Surrogate-model predictions

- cubic indium phosphide (F-43m), Y_{In}-Cr_{i} pair: ML-estimated hybrid DFT (HSE06) pairing energy for neutral defects (energy released on pairing) 0.16 eV
- diamond cubic silicon (Fd-3m), Ge_{Si}-Mn_{i} pair: ML-estimated hybrid DFT (HSE06) pairing energy for neutral defects (energy released on pairing) 0.02 eV
- wurtzite aluminum nitride (P6_3mc), Br_{N}-Ge_{Al} pair: ML-predicted hybrid DFT (HSE06) (remark: shallow levels aren't counted) (3+/1+) defect level above the top of the valence band 2.95 eV
- diamond-cubic germanium, Si_{i} migration, charge state +2: ML-estimated hybrid DFT (HSE06) migration barrier 1.1 eV
- anatase (titanium dioxide), Be_{i}-C_{i} pair: ML-estimated hybrid DFT (HSE06) pairing energy for Be_{i}^2+ + C_{i}^2+ -> (Be_{i}-C_{i})^4+ (energy released on pairing) -0.03 eV
- monoclinic gallium oxide, Be_{i}-N_{i} pair: estimated hybrid DFT (HSE06) pairing energy for Be_{i}^2+ + N_{i}^1+ -> (Be_{i}-N_{i})^3+ (energy released on pairing) -0.4 eV
- wurtzite gallium nitride, Cl_{N}-Ge_{Ga} pair: estimated hybrid DFT (HSE06) pairing energy for neutral defects (energy released on pairing) 0.55 eV
- hexagonal La2O3 (P-3m1), W on La's site next to interstitial C: ML-predicted hybrid DFT (HSE06) (remark: shallow levels aren't counted) (1+/0) defect level below the bottom of the conduction band 1.89 eV